Output of a DFT surrogate for real and hypothetical materials (not simulated directly)

Calculations on CsFrBr2 in P4/mmm with ML-r2SCAN+rVV10 shifted to the HSE06 gap yield a long-wavelength refractive index of 1.66.
With ML-r2SCAN shifted to the HSE06 gap, we obtain for tetragonal Li2ZnS2 in P42/nmc, #137 a long-wavelength refractive index of 2.10.
Calculations on orthorhombic protactinium pentafluoride in Cmc21, #36 with ML-r2SCAN shifted to the HSE06 gap yield a long-wavelength refractive index of 1.566.
Calculations on triclinic C12H8ClNO2S2 in P-1, #2 with ML-r2SCAN+rVV10 shifted to the HSE06 gap yield a long-wavelength refractive index of 1.96.
With ML-r2SCAN+U shifted to the HSE06 gap, we obtain for tetragonal Ba19Ca4Fe4O40 in P42/m, #84 a long-wavelength refractive index of 2.12.
Calculations on Cs3Pb2F7 in I4/mmm with ML-r2SCAN shifted to the HSE06 gap yield a long-wavelength refractive index of 1.64.
Calculations on cubic Ca6TiO8 in Fm-3m, #225 with ML-r2SCAN shifted to the HSE06 gap yield a long-wavelength refractive index of 1.84.
With ML-r2SCAN shifted to the HSE06 gap, we obtain for orthorhombic CuSbOSe in Pmc21, #26 a long-wavelength refractive index of 3.08.
Calculations on trigonal BaAl2Zr2O8 in P-3, #147 with ML-r2SCAN shifted to the HSE06 gap yield a long-wavelength refractive index of 1.70.
With ML-r2SCAN+rVV10 shifted to the HSE06 gap, we obtain for monoclinic Rb2ZnPH in P21/m, #11 a long-wavelength refractive index of 2.19.
With ML-r2SCAN+rVV10 shifted to the HSE06 gap, we obtain for SrCaCdAs2 in Cmc21 a long-wavelength refractive index of 3.02.
With ML-r2SCAN shifted to the HSE06 gap + spin-orbit coupling, we obtain for tetragonal scandium oxyiodide in P4/nmm, #129 a long-wavelength refractive index of 2.22.
With ML-r2SCAN+rVV10 shifted to the HSE06 gap, we obtain for triclinic C10H10F2S2 in P-1, #2 a long-wavelength refractive index of 1.79.
With ML-r2SCAN+rVV10 shifted to the HSE06 gap, we obtain for triclinic C12H8Br2MgN4 in P-1, #2 a long-wavelength refractive index of 1.86.
Calculations on monoclinic Gd2VCl8 in C2/m, #12 with ML-r2SCAN+U+rVV10 shifted to the HSE06 gap yield a long-wavelength refractive index of 1.82.
Calculations on LuYO2F2 in R3m with ML-r2SCAN shifted to the HSE06 gap yield a long-wavelength refractive index of 1.78.